# Machine-learning estimates (not first-principles results)

Compound	Symmetry	Method	Reflectivity at the bottom of the spectral dip [%]
MoMnCo4	F-43m	ML-r2SCAN	56.6
BiPdZrO6	P-31c	ML-r2SCAN	19.8
Ca7Zr2Cu2Sn7Rh2	P4/nmm	ML-r2SCAN	41.9
Zn8CoIr3	P4/mcc	ML-r2SCAN	43.8
GaTiTe	P4/nmm	ML-r2SCAN	40.1
Nb3CoCu3Ni8Pt9	I-4m2	ML-r2SCAN	59.8
MoAlB4	Immm	ML-r2SCAN	36.2
YCrSi9Ni5	Pm	ML-r2SCAN	47.9